Surrogate-model predictions for possibly hypothetical materials (not simulated directly):

Calculations on LaAg3F6 (P2_1/c) with ML-r2SCAN and HSE06 yield a low-frequency dielectric constant of 11.2.

With ML-r²SCAN, we obtain for SrNi2Ga5 (P-3) a ΔEf of -0.43 eV per atom.

Calculations on BaZnI4 (Pbcn) with ML-r2SCAN and r2SCAN+rVV10 yield a low-frequency dielectric constant of 8.1.

With ML-r2SCAN+rVV10 with HSE06 band edges, we obtain for NbC (100) on top of Sm2O2Te (101) (remark: this method failed a lab check; 4f levels left out) an electron Schottky barrier of 1.11 eV.

With ML-r²SCAN, we obtain for amorphous B44Sn22In22Co12 oxide (remark: a learned potential made the glass) a low-frequency dielectric constant of 10.2.

With ML-r2SCAN+rVV10, we obtain for amorphous Ta73Co27 oxynitride with 42% N (remark: a learned potential made the glass) a volumetric mass density of 8.35 g cm⁻³.

With ML-r²SCAN, we obtain for Cu3Mn(BrO3)6 (P-1) an estimated bandgap energy of 0.25 eV.

With ML-r²SCAN, we obtain for a-Si31.3Y7.04Ca0.78O34.7N26.17 (remark: a learned potential made the glass) a low-frequency dielectric constant of 8.8.

With ML-r2SCAN with HSE06 band edges, we obtain for LaRh3 on 3C-SiC(110) (remark: this method failed a lab check) an electron Schottky barrier of 0.66 eV.

Calculations on LaYO3 (001) deposited on tetragonal BaTiO3 (110), fit 2 with ML-r2SCAN+rVV10 with HSE06 band edges yield a band offset VBM(LaYO3) − VBM(BaTiO3) of 0.16 eV.

Calculations on amorphous Fe64Sc36 oxide with ML-r²SCAN (remark: a learned potential made the glass) yield a low-frequency dielectric constant of 17.5.

Calculations on the Sb (0001)/single-layer WSi2N4 junction with ML-r2SCAN+rVV10 yield an unrelaxed work of separation W_sep of 0.25 J m⁻².